Values estimated by a neural network (not simulated directly):

amorphous HfSiO4 with a Ru3In metal gate / ML-DFT-r2SCAN (remark: a learned potential made the glass; this method failed a lab check) / EWF: 4.39 eV